Estimates, from a fitted model

For each compound: ML-estimated formation enthalpy [eV/atom]; ML-estimated bulk modulus K [GPa]
RbBrCl₂: -1.22 9.9
CdSeO4: -1.09 63
Sr3P3N7 (P2/c): -1.16 109
K5Co3FeO7: -1.56 52
Li₂Mg₂Se₂: -1.20 42.8
Mo₂.₀₆S₂.₈₂O₀.₁₈: -0.82 91
Al₃W: -0.20 151
Rb₆ZnPt₃Cl₁₄: -1.56 15.0
Ga2O5Se: -1.70 66
Cu₆BRhSe₃O₁₈: -1.01 61
MgHg₁₃: -0.04 33.5
Hf₂RhB₂ (P4/mbm, tetragonal): -0.99 219
Sc₃Rh: -0.60 84
YIr₃: -0.56 207
K0.1Tl0.9Cl (Fm-3m): -1.16 19.8
dizirconium carbide: -0.82 138
TiNi₂: -0.37 184
Cd3N2: 0.25 112
PrGe0.5B5.37: -0.50 171
Mg₅Ge₃: -0.32 54
Mg₂Fe (Pnnm, orthorhombic): 0.04 59
ZrP₄: -0.68 97
Sb₂SrS₆ (P3̄1m, trigonal): -0.66 36.1
Ba₂WI₄O₁₄: -1.34 38.3